Values estimated by a neural network:

Calculations on ZnYCsCl₆ (No. 5) with ML-r2SCAN+U+rVV10 yield an E_form of -2.2 eV per atom.
With ML-r2SCAN, we obtain for a neutral Se vacancy (V_Se) in Be₂SeS (No. 215) (Se-rich) a defect formation enthalpy ΔH_f of 5.2 eV.
With ML-r2SCAN, we obtain for Pt₃Ru₂Sn₂Ni₄Zr₄ (No. 160) an E_form of -0.7 eV per atom.
Calculations on a (001)-oriented Ba₅Sb₄ surface (No. 64) (from the bulk band edges) with ML-HSE06 yield an ionization potential (IP) of 2.3 eV.